# Machine-learning estimates for known or invented materials (not simulated directly)

When BiOAt [C2/m, monoclinic] is calculated with ML-r2SCAN+rVV10, the mean lattice thermal conductivity with one isotope of each element at 300 K by the Boltzmann equation in r2SCAN is 1.88 W/(m K). We ran ML-HSE on Fe3Sn4 [C2/m] and found that its predicted band gap is 0.00 eV. When an ordered CaHg₀.₅Cd₀.₅Se₂(1 1 2) slab [P4̄m2, tetragonal] is calculated with ML-r2SCAN+rVV10, the surface energy is 0.48 J/m². We ran ML-r²SCAN on the W_Np + Np_W antisite pair in K₂NpW₃O₁₂ [R3̄m, rhombohedral] (charge: 0) and found that its energy to exchange two nearby atoms is 1.94 eV. We ran ML-r2SCAN+U on RbNaV₄O₉·2H₂O [C2/c, monoclinic] and found that its bulk modulus is 41.9 GPa. When a BaYZn₂Ni₆Au₃(1 1 1) slab [P4/mmm, tetragonal] is calculated with ML-r²SCAN, the work function is 3.58 eV. We ran ML-r2SCAN with HSE06 band edges on a Nb-on-W substitution (NbW) in LiMgInWN₃ [P1, triclinic] (in the growth limit that most favours this defect) (remark: further charges may be stable) and found that its formation energy with Fermi level in mid gap is 0.45 eV. When SrGa₂GeO₆ [R3̄, rhombohedral] is calculated with ML-r²SCAN, the shear modulus is 59 GPa. We ran ML-r2SCAN+rVV10 on Ir(111)/RuSi(110) (remark: this method failed a lab check) and found that its work of separation is 4.57 J/m². We ran ML-r²SCAN on AlSi₅Ni₄Pt₂ [P3m1, trigonal] and found that its bulk modulus is 187 GPa. When sodium zinc orthosilicate [Pc, monoclinic] is calculated with ML-r²SCAN, the mean electron effective mass is 0.44 electron masses. When a RbHS₂O₇(1 1 2) slab [P2₁/c, monoclinic] (from the bulk band edges) is calculated with ML-r²SCAN, the ionization potential is 8.22 eV. We ran ML-r²SCAN on an Y₆Ta₄Cu₅Ge₆O₃₆(0 1 0) slab [Cm, monoclinic] (from the bulk band edges) and found that its ionization potential is 6.49 eV. When Na migration by the vacancy mechanism in NaFeS2 [I4/mcm] (charge: 2, path: the easiest) is calculated with ML-HSE06 on a learned potential's paths, the migration barrier is 0.37 eV. When a tetragonal MgF₂(100)/rhombohedral SbI₃(0001) junction is calculated with ML-r2SCAN+rVV10 (remark: this method failed a lab check), the work of separation is 0.18 J/m². We ran ML-GGA-PBEsol on ZrGa₂Si [Cmmm, orthorhombic] and found that its formation energy is -0.45 eV per atom. We ran ML-r2SCAN+rVV10 with HSE06 band edges on an orthorhombic Cu₂ZnSiS₄(010)/monoclinic Nb₂O₅(100) heterostructure and found that its valence offset (film less substrate) is 2.92 eV. We ran ML-r2SCAN+rVV10 on FrSn₆PSeO₁₂ [P4/mmm, tetragonal] and found that its mean electron effective mass is 0.63 electron masses. We ran ML-r²SCAN on a PrLuMnPdO₈(0 1 1̄) slab [P1̄, triclinic] (remark: 4f levels left out) and found that its ionization potential is 6.03 eV. We ran ML-r²SCAN on a stack with a mixed oxide of cesium (50%) and titanium (50%) between amorphous SiO₂ and amorphous HfO₂ (remark: a learned potential made the glass; this method failed a lab check; the HfO2 is largely crystalline) and found that its threshold shift is -1.132 V. We ran ML-r2SCAN+D3 on amorphous Ge24Ga9As5S38Te24 (remark: a learned potential made the glass) and found that its predicted gap without tail states is 1.39 eV. We ran ML-HSE on a titanium disulfide(1 1 1) slab [Pa3̄, cubic] (from the bulk band edges) and found that its ionization potential is 6.47 eV. We ran ML-r2SCAN+U on the (12-1) surface of Sr2MnVO6 [P21/m] (from the bulk band edges) and found that its ionization potential is 5.70 eV. We ran ML-r2SCAN+U on Li₃Ni(AsO₄)₂ [C2/m, monoclinic] and found that its formation energy is -1.73 eV per atom. When Mg₂Ti₅Pb₃O₁₅ [Pm3̄m, cubic] is calculated with ML-PBE0, the electronic permittivity is 5.73. When Cs2KCa2H7 [I4/mmm] is calculated with ML-HSE, the predicted band gap is 4.20 eV. We ran ML-r²SCAN on Li15Si4 [I-43d] and found that its shear modulus is 21.2 GPa. When Pb(111) on LiAlO2(100) (γ-LiAlO2 structure) is calculated with ML-r2SCAN+rVV10 (remark: this method failed a lab check), the work of separation is 0.33 J/m². When the Zn₀.₆₂₅Mg₀.₃₇₅S₀.₁₂₅Se₀.₈₇₅/Al₀.₅Ga₀.₅As₀.₀₆₂₅P₀.₉₃₇₅ heterojunction on Zn₀.₆₂₅Mg₀.₃₇₅Se(001) is calculated with ML-HSE06 with spin–orbit coupling (remark: this method failed a lab check), the electron barrier from the first layer into the second is -0.19 eV. We ran ML-HSE06, on the structure from r2SCAN on sodium peroxide [P6̄m2, hexagonal] and found that its electronic permittivity in HSE06 is 2.32. When F-43m LiAlGe(110) on P-3m1 SnS2(0001) is calculated with ML-r2SCAN+rVV10 with HSE06 band edges, the valence offset (film less substrate) is 1.94 eV. We ran ML-r²SCAN on a La₄RuZn(1 0 0) slab [F4̄3m, cubic] and found that its work function is 2.69 eV.